Properties predicted by machine learning for materials that may not exist (not first-principles results)

With ML-r2SCAN, we obtain for Tb2Ta6Fe5B6 (C2/m) a states at the Fermi level of 0.390 per eV per atom.
With ML-r2SCAN+rVV10, we obtain for orthorhombic Sr2Nb2O7(010)/rhombohedral Bi2Te2Se(0001) an interface dipole of 0.05 eV.
Calculations on the Si0.1875Ge0.8125/Si0.0625Ge0.9375 heterojunction, pseudomorphic on Si(001) with ML-HSE06 + SOC yield a predicted first layer's gap of 0.57 eV.
With ML-r2SCAN, we obtain for a neutral V_Te center in Ra3SnTeS3 (No. 160) a change of the net moment by a vacancy of 0.001 μB.
With ML-r2SCAN, we obtain for ordered Hf0.75Zr0.25C (No. 216) a mean sound speed of 4.50 km/s.
With ML-r2SCAN, we obtain for MgZnAl4 (Cmc21) a permittivity at 633 nm (ε1) of -43.8.
With ML-HSE06, we obtain for Sr2Li(PO4)2 (No. 12) an electronic polarisability of 16.3 Å³ per formula unit.
With ML-r2SCAN+U+rVV10, we obtain for BaSrMgF6 (No. 6) a predicted least direct gap of 7.74 eV.
Calculations on cubic LaSb(100)/rhombohedral BaSnF6(10-10) with ML-r2SCAN+rVV10 yield an interface dipole of -0.11 eV.
Calculations on Ca3IrCu (No. 59) with ML-r2SCAN yield an elastic constant (C33) of 55 GPa.
Calculations on RbBS2O8 (No. 130) with ML-r2SCAN yield a mean longitudinal polar phonon of 52.8 meV.
Calculations on Y3ZrAl8 (No. 156) with ML-r2SCAN yield a reflectance (450 nm) of 56.4 %.